Surrogate-model predictions

compound, functional, remark, result
TaN(101̄1) (P6̄2m) on a ZrW₂(100) substrate, ML-r2SCAN+rVV10, -, work of separation (WoS) 4.3 J/m2
I4/mcm Zr2Si(211) on R-3m Sb2Te2Se(0001), ML-r2SCAN+rVV10, this method failed a lab check: work of separation, work of separation (WoS) 1.5 J/m2
LiGa(110) on a ScSi(001) substrate, ML-r2SCAN+rVV10, -, work of separation (WoS) 1.6 J/m2
C2/c CaAl4O7(100) on Fm-3m LaP(100), ML-r2SCAN+rVV10, -, work of separation (WoS) 0.8 J/m2
PdCu₃(100) on a LaBi(100) substrate, ML-r2SCAN+rVV10, -, work of separation (WoS) 2 J/m2
K₃Sb(0001) on an InGaN₂(100) [wurtzite (11-20)] substrate, ML-r2SCAN+rVV10, -, work of separation (WoS) 0.7 J/m2
P63/mmc Tc(0001) on P42/nmc HfO2(101), ML-r2SCAN+rVV10, this method failed a lab check: work of separation, work of separation (WoS) 1.8 J/m2
Fm-3m LaH2(111) on I4122 CdAs2(100), ML-r2SCAN+rVV10, this method failed a lab check: work of separation, work of separation (WoS) 1.4 J/m2
Sr₂PdO₃(101) on a SnS(100) substrate, ML-r2SCAN+rVV10, -, work of separation (WoS) 0.9 J/m2
rhombohedral LaAlO₃(101̄4) on a Bi₂Sn₂O₇(110) substrate, ML-r2SCAN+rVV10, -, work of separation (WoS) 1.1 J/m2
Au(001) coating on Hf-terminated SrHfO₃(010), ML-r2SCAN+rVV10, this method failed a lab check: a work of adhesion's change between two substrates, interfacial cleavage energy 1.1 J/m2
ZnRh₂O₄(100) on a MnO(100) substrate, ML-r2SCAN+rVV10, -, work of separation (WoS) 1.8 J/m2
SrHfO₃(001) on an InGaP₂(100) [zincblende (110)] substrate, ML-r2SCAN+rVV10, -, work of separation (WoS) 1.3 J/m2
Sc₂C(011̄1) on a CaMoO₄(101) substrate, ML-r2SCAN+rVV10, this method failed a lab check: work of separation, work of separation (WoS) 1.6 J/m2
Pd₃Te₂(110) on a ScPt₃(100) substrate, ML-r2SCAN+rVV10, -, work of separation (WoS) 2.9 J/m2
Fd-3m Bi2Ir2O7(110) on R-3m Sr3P2O8(01-12), ML-r2SCAN+rVV10, this method failed a lab check: work of separation, work of separation (WoS) 1.3 J/m2